Formula  Theory  Remark  Result
Sb3Mg on amorphous Al2O3  ML-r2SCAN  a learned potential made the glass; this method failed a lab check  effective workfunction Φ_eff 3.87 eV
Ca(001) on V2O5(001) (shcherbinaite structure)  ML-r2SCAN+rVV10  this method failed a lab check  interfacial work of separation 3.87 J/m^2